Calculated results with some random noise added

1. ordered Hf0.5Zr0.5O2 (#7), (Al_Hf–C_O) defect complex, long-range-ordered alloy: approximate DFT-HSE06 (remark: the host may rearrange around Al_Hf–C_O(+5); Al_Hf–C_O(+5) may not be converged; the host may rearrange around C_O(+6); C_O(+6) may not be converged) complex binding energy for (Al_Hf-C_O)^{•••••} from Al_Hf′ + C_O^{••••••} (positive if bound) 2.98 eV
2. monoclinic HfO2 (P21/c), N on O's site next to Si on Hf's site: approximate DFT-HSE06 (remark: some electrons of N_O–Si_Hf(-2) may be the host's own) charge-state transition level (−1/−2) under the CBM -0.13 eV
3. beta-Ga2O3 (C2/m), C on O's site next to Fe on Ga's site: approximate DFT-HSE06 charge-state transition level (+3/+1) referenced to the VBM 2.18 eV
4. c-Si, (Al_Si–Te_Si) defect complex: approximate DFT-HSE06 charge-state transition level (+1/0) referenced to the VBM 1.32 eV